Output of a DFT surrogate for real and hypothetical materials:

Calculations on Ca1 Cu2 Sb4 (I41/a, tetragonal) with ML-r2SCAN, quasi-harmonic to first order yield a direction-averaged linear expansion coefficient αL(300 K) computed with the r2SCAN functional of 18 ×10⁻⁶ K⁻¹.
Calculations on Na2Se (sodium selenide) (Pnma, orthorhombic) (temp. 300 K) with ML-r2SCAN+rVV10 yield a κ_lat without phonon-isotope scattering of 1.2 W m-1 K-1.
With ML-r2SCAN+rVV10 with HSE06 band edges, we obtain for orthorhombic Y3TaO7(110) with a cubic ScN(100) overlayer a barrier height for holes going from ScN to Y3TaO7 of 2.4 eV.
Calculations on the KNbxSb1−xO3 (x = 0.5)/Ba0.5Ca0.5Zr0.75Ge0.25O3 interface, coherently strained to (001)-oriented LaScO3 with an ML model of a dielectric-dependent hybrid with spin–orbit coupling (remark: this method failed a lab check) yield a barrier height for holes going from KNb0.5Sb0.5O3 to Ba0.5Ca0.5Zr0.75Ge0.25O3 of 0.1 eV.
With ML-r2SCAN+rVV10 with HSE06 band edges, we obtain for a film of rhombohedral Bi4Se3(0001) on orthorhombic GeS(100), lattice match 2 (remark: this method failed a lab check) a Schottky barrier Φn of 1.0 eV.
Calculations on ErS on Ge(110) with ML-r2SCAN with HSE06 band edges (remark: this method failed a lab check; 4f levels left out) yield a Schottky barrier Φn of 0.8 eV.
With ML-r2SCAN+rVV10 with HSE06 band edges, we obtain for B_Te in GaTe (gallium telluride) (P63/mmc, hexagonal) (in the growth limit that most favours this defect) (remark: further charges may be stable) a defect formation energy at mid-gap of 2.2 eV.
Calculations on Gd2 Nb1 O5 (P3m1, trigonal) with ML-r²SCAN yield a formation energy of -3.4 eV/atom.
Calculations on Se_i in As2Se3 (arsenic triselenide) (C2/m, monoclinic) (in the growth limit that most favours this defect) with ML-r2SCAN+rVV10 with HSE06 band edges (remark: further charges may be stable) yield a defect formation energy at mid-gap of 1.4 eV.
With ML-r2SCAN with HSE06 band edges, we obtain for the α-Ga2O3(11-20)–Ru interface (remark: this method failed a lab check) a Schottky barrier Φn of 1.1 eV.
With ML-r²SCAN, we obtain for Au/Ge site exchange in Au3 Ge1 (Cmce, orthorhombic) (charge: 0) an energy required to interchange two atoms on nearby lattice sites of 0.4 eV.
Calculations on Mg2 S1 Te1 (R3m, rhombohedral) (temp. 300 K) with ML-r2SCAN+rVV10 yield a κ_lat without phonon-isotope scattering of 12 W m-1 K-1.